Machine-learning estimates, not calculations

We ran ML-estimated HSE06 on interstitial Co next to interstitial Ga in crystalline InGaZnO4, with Ga and Zn ordered in rows and found that its pair binding energy (Co_i(+1) + Ga_i(+1) + e⁻ → Co_i–Ga_i(+1)) is 0.12 eV.

We ran surrogate HSE06 on the first-neighbour pair formed by the Hf monovacancy and Se substituting for O in monoclinic HfO2 and found that its binding energy (attraction positive) for Se_O(+2) + v_Hf(0) → Se_O–v_Hf(+2) is 7.02 eV.

When an interstitial Li atom paired with the La-on-In substitution at nearest-neighbour distance in zinc-blende InP is calculated with ML-HSE06, the binding energy (positive if they attract) (between neutral defects) is 0.08 eV.

We ran ML-predicted HSE06 on B on Ga's site next to Ga on O's site in monoclinic Ga2O3 and found that its binding energy (positive if they attract) (B_Ga(0) + Ga_O(+3) → B_Ga–Ga_O(+3)) is 1.8 eV.

When the Cl_O-Ga_Ti pair in anatase TiO2 (I41/amd) is calculated with ML-HSE06 (remark: shallow levels aren't counted), the +2/0 ionization level above the VBM is 1.27 eV.

We ran surrogate HSE06 on the Fe_Al-Sn_Al pair in wurtzite AlN (remark: shallow levels aren't counted) and found that its position of the +1/0 level above the VBM is 2.75 eV.

When C on O's site next to Cd on Zr's site in monoclinic ZrO2 is calculated with estimated HSE06 (remark: shallow levels aren't counted), the distance of the +1/0 level below the conduction band is 1.78 eV.

We ran ML-estimated HSE06 on Ge at a site normally held by Zr with the O_i defect as its nearest neighbour in HfZrO4 (Pc) (an ordered alloy) and found that its binding energy evaluated at the host's own trapped hole's level is 0.34 eV.

We ran ML-predicted r2SCAN on vacancy-assisted Ta on Ga sites (with V_Ga), q = -1 in zinc-blende GaAs and found that its diffusion barrier is 2.02 eV.

When Be at an Al site paired with Ca on the Al site in alpha-Al2O3 (R-3c) is calculated with surrogate HSE06 (remark: shallow levels aren't counted), the charge transition level (-1/-2) below the conduction band minimum is 5.99 eV.

We ran ML-predicted HSE06 on vacancy-assisted Ag on Si sites (with V_Si) in the 0 charge state in Si (diamond-cubic) and found that its kinetic barrier to long-range diffusion is 1.53 eV.

We ran surrogate HSE06 on the 1NN complex of Si occupying one Sn site with one Nb atom in place of a host Sn atom in rutile SnO2 and found that its charge-conserving binding energy for Nb_Sn(+1) + Si_Sn(0) → Nb_Sn–Si_Sn(+1) is 0.23 eV.